Machine-learning estimates, not calculations

{"compound": "4H-SiC", "system": "Be-on-Si substitution adjacent to Zn occupying one C site", "method": "surrogate HSE06", "fixed-charge binding energy for Be_Si(0) + Zn_C(+1) → Be_Si–Zn_C(+1) [eV]": 3.01}
{"compound": "monoclinic HfO2", "system": "nearest-neighbor pair of a manganese interstitial and aluminum in place of one hafnium atom", "method": "ML-estimated HSE06", "remark": "shallow levels aren't counted", "transition level above valence band (-1/-2) [eV]": 4.81}
{"compound": "rutile TiO2", "space_group": "P42/mnm", "system": "complex of an extra Cu atom between lattice sites and the Al-on-Ti substitution at nearest-neighbour separation", "method": "surrogate HSE06", "binding energy of the pair in charge state 0 [eV]": 0.26}
{"compound": "AlN", "space_group": "P63mc", "system": "Ti atom at an interstitial site with charge +4, wurtzite", "method": "surrogate r2SCAN", "kinetic barrier to long-range diffusion [eV]": 2.14}
{"compound": "diamond", "system": "K atom at an interstitial site next to interstitial Li", "method": "ML-predicted HSE06", "remark": "shallow levels aren't counted", "transition level above valence band (+2/+1) [eV]": 3.02}
{"compound": "zinc-blende GaAs", "system": "P_As substitutional defect next to the As-on-Ga substitution", "method": "ML-predicted HSE06", "remark": "shallow levels aren't counted", "transition level above valence band (+1/0) [eV]": 0.54}
{"compound": "β-Ga2O3", "system": "nearest-neighbor pair of a Sr_Ga substitution and iodine replacing an oxygen atom", "method": "ML-HSE06", "remark": "shallow levels aren't counted", "+2/+1 level below the conduction band minimum [eV]": 3.09}
{"compound": "α-Al2O3", "system": "Ca on Al's site next to interstitial Li", "method": "surrogate HSE06", "remark": "shallow levels aren't counted", "+1/0 thermodynamic level (from VBM) [eV]": 0.73}
{"compound": "BAs", "space_group": "F-43m", "system": "interstitial Mo, q = +3, zinc-blende", "method": "surrogate r2SCAN", "activation energy for migration [eV]": 2.72}
{"compound": "zircon, ZrSiO4", "system": "Mg on Si's site next to Re on Zr's site", "method": "ML-estimated HSE06", "remark": "shallow levels aren't counted", "E(+1/0) − E_VBM [eV]": 2.77}
{"compound": "monoclinic ZrO2", "space_group": "P21/c", "system": "nearest-neighbour pair of the N_O substitutional defect and substitutional W on the Zr site", "method": "ML-predicted HSE06", "remark": "shallow levels aren't counted", "location of ε(+7/+6) above the valence band edge [eV]": 0.54}
{"compound": "zinc-blende ZnSe", "space_group": "F-43m", "system": "P replacing a Zn atom paired with a H interstitial", "method": "estimated HSE06", "stabilization energy of the pair in P_Zn(+1) + H_i(-1) → P_Zn–H_i(0) [eV]": 1.52}
{"compound": "α-quartz SiO2", "space_group": "P3221", "system": "cadmium on the silicon site next to a Cu_i interstitial", "method": "estimated HSE06", "remark": "shallow levels aren't counted", "ε(0/-1) above the valence band maximum [eV]": 2.55}
{"compound": "BN", "space_group": "F-43m", "system": "Se_N bound to a nearest-neighbour N vacancy, q = 0, zinc-blende", "method": "estimated r2SCAN", "rate-limiting migration barrier [eV]": 7.67}
{"compound": "rock-salt MgO", "system": "Re_Mg-Zn_Mg pair", "method": "estimated HSE06", "binding energy for all-neutral constituents [eV]": 0.26}
{"compound": "zinc-blende InP", "system": "Na-on-In substitution and C substituting for P on neighbouring sites", "method": "ML-predicted HSE06", "remark": "shallow levels aren't counted", "ε(-1/-2) referenced to the valence band edge [eV]": 0.61}